These calculated values have been blurred a little, so none is exact

A C_O substitution next to Zr at a Hf site in m-HfO2 was studied in approximate HSE06, where its binding energy for all-neutral constituents equals -0.08 eV.
Within approximate HSE06, a complex of the In vacancy and a single F atom replacing O at nearest-neighbour separation in bixbyite In2O3 (remark: the host may rearrange around F_O–v_In(+1)) is found to have a binding energy (Fermi level at mid-gap) of 0.69 eV.
The first-neighbour pair formed by the Ag_Si substitutional defect and an interstitial H atom in diamond cubic Si (Fd-3m) was studied in approximate HSE06, where its binding energy (Fermi level at the conduction band's bottom) equals 1.48 eV.
Zr at an Al site next to a H_i interstitial in sapphire (Al2O3) was studied in approximate HSE06, where its binding energy for E_F pinned at the conduction band's bottom equals 0.8 eV.
The first-neighbour pair formed by Y substituting for Zr and one Mg atom in place of a host Zr atom in baddeleyite (ZrO2) was studied in approximate HSE06 (remark: the host may rearrange around Mg_Zr–Y_Zr(+2); the host may rearrange around Mg_Zr(+1); the host may rearrange around Y_Zr(+1)), where its stabilization energy of the pair in Mg_Zr(+1) + Y_Zr(+1) → Mg_Zr–Y_Zr(+2) equals 0.91 eV.
The F_C-V_Si complex in 4H-SiC was studied in approximate HSE06 (remark: v_Si can rearrange into a lower defect), where its binding energy (positive if they attract) (between neutral defects) equals 5.38 eV.
Within approximate HSE06, the F_O-Li_Zn complex in InGaZnO4 (P2/m) (an ordered alloy) is found to have a fixed-charge binding energy for F_O(+1) + Li_Zn(0) → F_O–Li_Zn(+1) of 0.45 eV.
The Mg_Hf-Ta_Hf complex in HfZrO4 (Pc) (an ordered alloy) was studied in approximate HSE06, where its energy released by the reaction Mg_Hf(-2) + Ta_Hf(+1) → Mg_Hf–Ta_Hf(-1) equals 0.47 eV.
Within approximate HSE06, Al at a site normally held by Ti next to the F_O substitutional defect in anatase TiO2 is found to have a binding energy of the 0 complex of -0.02 eV.
Substitutional C on the S sublattice paired with Mo in place of one W atom in 2H-WS2 was studied in approximate HSE06, where its neutral binding energy equals 0.37 eV.